Surrogate-model predictions (not calculations)

1. monoclinic TiGaZnN₃ (P2₁, #4), (0 1 2) slab: an ML model of the study of adsorption in HSE06+D4 (starting from r²SCAN+rVV10's structures) E_ads(S) from HSE06+D4 -0.68 eV
2. trigonal Ti₃CN₂ (P3̄m1, #164), (101̄1) slab: ML-RPBE DFT-RPBE adsorption energy E_ads of C 2.84 eV
3. monoclinic IrGa₂Ni₃O₆ (C2/m, #12), (1 3 1̄) slab: an ML model of the study of adsorption in HSE06+D4 (starting from r²SCAN's structures) CO adsorption energy (HSE06+D4) -2.71 eV
4. hexagonal SnAuNd (P6̄2m, #189), (112̄1) slab: ML-RPBE DFT-RPBE adsorption energy E_ads of O -1.36 eV
5. cubic InWTi₂ (Fm3̄m, #225), (2 1 0) slab: an ML model of the study of adsorption in HSE06+D4 (starting from r²SCAN's structures) E_ads(H) from HSE06+D4 -1.26 eV
6. triclinic V₄CuNa₃O₁₂ (P1̄, #2), (0 0 1) slab: ML-RPBE DFT-RPBE adsorption energy E_ads of H -0.13 eV
7. Zr2Co3Au (P63/mmc), (10-12) surface: ML-RPBE DFT-RPBE adsorption energy E_ads of H -0.64 eV
8. orthorhombic Tb₂SiP (Cmcm, #63), (0 1 0) slab: ML-DFT-r2SCAN H₂O adsorption energy (r2SCAN) -0.83 eV
9. La2O2Te (P-3m1), (01-12) surface: an ML model of the study of adsorption in HSE06+D4 (starting from r²SCAN's structures) E_ads(H) from HSE06+D4 0.66 eV
10. orthorhombic Ca₃Na₅GeP₅ (Immm, #71), (1 1 0) slab: an ML model of the study of adsorption in HSE06+D4 (starting from r²SCAN's structures) CO adsorption energy (HSE06+D4) -0.67 eV
11. orthorhombic dinickel germanide, (2 1 0) slab: ML-RPBE E_ads of OH (RPBE) 0.16 eV
12. tetragonal Pt₃PrB (P4mm, #99), (1 1 1) slab: ML-RPBE DFT-RPBE adsorption energy E_ads of H -0.45 eV
13. tetragonal Ir₄SrGe₆ (I4̄2m, #121), (1 1 0) slab: ML-RPBE DFT-RPBE adsorption energy E_ads of N 0.33 eV
14. monoclinic SnRaO₄ (C2, #5), (1 0 1̄) slab: ML-RPBE DFT-RPBE adsorption energy E_ads of N 1.92 eV
15. PrNi2Bi2 (C2), (30-1) surface: ML-RPBE E_ads of CO (RPBE) -1.56 eV
16. Zn2GaMg (Fm-3m), (110) surface: ML-RPBE DFT-RPBE adsorption energy E_ads of H 0.25 eV
17. Ti3MgAg2 (P63/mmc), (0001) surface: an ML model of the study of adsorption in HSE06+D4 (starting from r²SCAN's structures) OH adsorption energy (HSE06+D4) -2.04 eV
18. orthorhombic Zn₃La₄N₇ (Immm, #71), (0 0 1) slab: ML-DFT-r2SCAN energy of oxygen adsorption with the regularized-restored SCAN (r²SCAN) functional -0.26 eV
19. tetragonal Al₅Ni₂Ti (I4/mmm, #139), (1 1 4) slab: ML-BEEF-vdW, on RPBE's structures BEEF-vdW oxygen adsorption energy E_ads -1.81 eV
20. cubic As₃Pd₃O₁₁ (Pn3̄, #201), (1 0 0) slab: ML-DFT-r2SCAN energy of oxygen adsorption with the regularized-restored SCAN (r²SCAN) functional 3.06 eV
21. zinc-blende magnesium sulphide, (1 1 0) slab: an ML model of the study of adsorption in HSE06+D4 (starting from r²SCAN's structures) E_ads(O) from HSE06+D4 1.58 eV
22. orthorhombic ordered Hf₀.₅Zr₁.₅C (Amm2, #38), (1 0 0) slab: ML-RPBE DFT-RPBE adsorption energy E_ads of H -1.19 eV
23. monoclinic Ag₁₃Zr₄As₃ (C2/m, #12), (0 0 1) slab: ML-RPBE DFT-RPBE adsorption energy E_ads of H 0.11 eV
24. orthorhombic CuTiGe (Pnma, #62), (2 1 0) slab: ML-RPBE E_ads of NH (RPBE) -0.60 eV
25. cubic MoCu₃ (Pm3̄m, #221), (1 1 1) slab: ML-RPBE DFT-RPBE adsorption energy E_ads of S -1.81 eV
26. trigonal GaFeMoC (P3̄m1, #164), (101̄1) slab: an ML model of the study of adsorption in HSE06+D4 (starting from r²SCAN+rVV10's structures) CO adsorption energy (HSE06+D4) -1.83 eV
27. tetragonal GaAgAu₂ (P4/mmm, #123), (0 0 1) slab: ML-RPBE DFT-RPBE adsorption energy E_ads of O 1.65 eV
28. LaHf15Ge11Os (P-62m), (0001) surface: ML-DFT-r2SCAN energy of fluorine adsorption with the regularized-restored SCAN (r²SCAN) functional -3.24 eV
29. Ti3GaC (P4/mbm), (221) surface: an ML model of the study of adsorption in HSE06 (starting from r²SCAN's structures) COOH adsorption energy (HSE06) -2.90 eV
30. tetragonal Sn₂Te₂Se (P4/m, #83), (0 0 1) slab: ML-BEEF-vdW, on RPBE's structures BEEF-vdW-computed energy of adsorption for OOH 3.99 eV
31. tetragonal NiRu (P4/mmm, #123), (1 0 1) slab: ML-RPBE E_ads of CO (RPBE) -1.65 eV
32. triclinic Ni₇CoGe₈ (P1̄, #2), (1̄ 1 1) slab: ML-RPBE DFT-RPBE adsorption energy E_ads of S -0.86 eV